Machine-learning estimates, not calculations

3C-SiC (F-43m), nearest-neighbour pair of the Be-on-Si substitution and substitutional B on the C site by estimated HSE06 => binding energy for E_F pinned at the valence band's top 2.69 eV
polar orthorhombic HfO2, first-neighbour pair formed by the Be_Hf substitutional defect and S at a site normally held by O by ML-predicted HSE06 => energy gain upon Be_Hf(-2) + S_O(0) → Be_Hf–S_O(-2) 1.37 eV